an ML model of a dielectric-dependent hybrid + SOC predicts that YScO3/Sr0.5Ca0.5Zr0.75Ti0.25O3 on SrSn0.5Ti0.5O3(001) (remark: this method failed a lab check) has a VBO (YScO3 − Sr0.5Ca0.5Zr0.75Ti0.25O3) of 0.4 eV. an ML model of a dielectric-dependent hybrid + SOC predicts that the Ba0.5Pb0.5Ti0.5Ge0.5O3–Sr0.5Ca0.5Hf0.25Sn0.75O3 heterointerface, (001) orientation, at the in-plane lattice constant of BaSn0.5Ge0.5O3 (remark: this method failed a lab check) has a VBO (Ba0.5Pb0.5Ti0.5Ge0.5O3 − Sr0.5Ca0.5Hf0.25Sn0.75O3) of 1.2 eV. an ML model of a dielectric-dependent hybrid + SOC gives the SrZr0.5Ti0.5O3–SrZr0.5Hf0.5O3 heterointerface, (001) orientation, at the in-plane lattice constant of KNb0.25Sb0.75O3 (remark: this method failed a lab check) a VBO (SrZr0.5Ti0.5O3 − SrZr0.5Hf0.5O3) of 0.3 eV. an ML model of a dielectric-dependent hybrid + SOC gives the PbSnO3–BaTiO3 heterointerface, (001) orientation, at the in-plane lattice constant of KNbO3 (remark: this method failed a lab check) a VBO (PbSnO3 − BaTiO3) of 0.2 eV. an ML model of a dielectric-dependent hybrid + SOC gives the NaTaO3–KNbO3 heterointerface, (001) orientation, at the in-plane lattice constant of La0.5Bi0.5Ga0.75Sc0.25O3 (remark: this method failed a lab check) a VBO (NaTaO3 − KNbO3) of -0.3 eV. an ML model of a dielectric-dependent hybrid + SOC predicts that SrSnO3/Sr0.5Ca0.5Hf0.75Sn0.25O3 on BaSnO3(001) (remark: this method failed a lab check) has a VBO (SrSnO3 − Sr0.5Ca0.5Hf0.75Sn0.25O3) of 0.0 eV. an ML model of a dielectric-dependent hybrid + SOC predicts that the SrGeO3–PbHf0.5Ge0.5O3 heterointerface, (001) orientation, at the in-plane lattice constant of Ba0.5Sr0.5TiO3 (remark: this method failed a lab check) has a VBO (SrGeO3 − PbHf0.5Ge0.5O3) of -0.7 eV. an ML model of a dielectric-dependent hybrid + SOC gives the β-(In0.125Ga0.875)2O3–β-Al0.25In0.5Ga1.25O3 heterointerface, (010) orientation, at the in-plane lattice constant of β-Al1.25In0.25Ga0.5O3 (remark: this method failed a lab check) a VBO (β-In0.25Ga1.75O3 − β-Al0.25In0.5Ga1.25O3) of -0.2 eV. an ML model of a dielectric-dependent hybrid + SOC gives the β-(Al0.75Ga0.25)2O3–β-Al0.5In0.25Ga1.25O3 heterointerface, (001) orientation, at the in-plane lattice constant of β-AlGaO3 (remark: this method failed a lab check) a VBO (β-Al1.5Ga0.5O3 − β-Al0.5In0.25Ga1.25O3) of -0.4 eV. an ML model of a dielectric-dependent hybrid + SOC predicts that β-AlGaO3/β-Al1.5In0.25Ga0.25O3 on β-Al0.75In0.5Ga0.75O3(−201) (remark: this method failed a lab check) has a VBO (β-AlGaO3 − β-Al1.5In0.25Ga0.25O3) of 0.1 eV. an ML model of a dielectric-dependent hybrid + SOC predicts that the LaYO3–LaLuO3 heterointerface, (001) orientation, at the in-plane lattice constant of Ba0.5Pb0.5Hf0.75Sn0.25O3 (remark: this method failed a lab check) has a VBO (LaYO3 − LaLuO3) of -0.3 eV. an ML model of a dielectric-dependent hybrid + SOC predicts that the BaSn0.5Ge0.5O3–La0.5Y0.5LuO3 heterointerface, (001) orientation, at the in-plane lattice constant of LaInO3 (remark: this method failed a lab check) has a VBO (BaSn0.5Ge0.5O3 − La0.5Y0.5LuO3) of -0.5 eV. an ML model of a dielectric-dependent hybrid + SOC predicts that the CaTiO3–YScO3 heterointerface, (001) orientation, at the in-plane lattice constant of SrTiO3 (remark: this method failed a lab check) has a VBO (CaTiO3 − YScO3) of 0.1 eV. an ML model of a dielectric-dependent hybrid + SOC gives β-AlGaO3/β-Al0.75In0.5Ga0.75O3 on β-Ga2O3(−201) (remark: this method failed a lab check) a VBO (β-AlGaO3 − β-Al0.75In0.5Ga0.75O3) of -0.5 eV. an ML model of a dielectric-dependent hybrid + SOC gives the YInO3–KTa0.75Nb0.25O3 heterointerface, (001) orientation, at the in-plane lattice constant of SrHf0.5Ti0.5O3 (remark: this method failed a lab check) a VBO (YInO3 − KTa0.75Nb0.25O3) of 0.1 eV. an ML model of a dielectric-dependent hybrid + SOC gives the K0.5Ag0.5Ta0.5Nb0.5O3–KNbO3 heterointerface, (001) orientation, at the in-plane lattice constant of KTa0.5Nb0.5O3 (remark: this method failed a lab check) a VBO (K0.5Ag0.5Ta0.5Nb0.5O3 − KNbO3) of 0.2 eV.